Estimates, from a fitted model

For each compound: ML-estimated enthalpy of formation [eV atom⁻¹]; ML-estimated bulk modulus B [GPa]; ML-estimated melting point [K]; ML-estimated thermal conductivity [W/(m K)]; ML-estimated atomic volume [Å³]
Hf3ZrTl2O9 -3.16 122 1910 1.62 14.5
Cd2GeH2O5 (Imm2, No. 44) -1.46 69 1131 3.43 12.2
PdMo -0.07 237 1945 43.7 14.9
Cu3SbTe3 -0.14 35.3 869 1.20 24
beryllium selenate -1.54 33.9 912 10.7 12.4
Sn3Lu5 -0.75 72 2146 4.63 26
Bi8F9 -1.47 46.1 689 17.7 20
MgAl2Si -0.07 67 949 45.4 17.9
BiPd2 -0.30 119 1118 18.1 18.0
Mn2.1Ni0.9O1.95 -1.54 120 1632 5.7 11.3
MgSiF6 -3.67 26.4 916 6.6 11.5
MnP2O4 -2.13 52 981 3.47 13.3
GaNaF4 -3.01 51 960 3.68 12.5
Cu2KBr5 -0.86 13.1 605 0.84 28
MnIn -0.02 64 1173 20.1 18.1
Mo0.82Pt1.18 -0.29 284 2050 29.7 15.0